Surrogate-model predictions

* BN (P63/mmc), Cd migration by the interstitial mechanism, hexagonal, charge +2: ML-estimated r²SCAN migration barrier 0.3 eV
* rutile SnO$_2$ (P4$_2$/mnm), interstitial Hf diffusion, q=+3: ML-estimated HSE migration barrier 1.5 eV
* rhombohedral YOF (R-3m), interstitial W diffusion, q=+6: estimated HSE migration barrier 2.76 eV
* ordered zinc-blende In$_{0.5}$Ga$_{0.5}$As (P-4m2), interstitial Nb diffusion, q=+5: estimated r²SCAN migration barrier 1.79 eV
* ZnSe, interstitial Ti diffusion, q=+1: surrogate r²SCAN migration barrier 1.27 eV
* bulk 2H-WSe$_2$ (P6$_3$/mmc), interstitial Sb diffusion, q=+1: ML-r²SCAN migration barrier 1.11 eV
* zinc-blende BAs (F-43m), diffusion of B-site Mo via B vacancies, q=+3: surrogate r²SCAN migration barrier 3.93 eV
* GaP, interstitial Sn diffusion, q=+2: ML-estimated HSE migration barrier 1.39 eV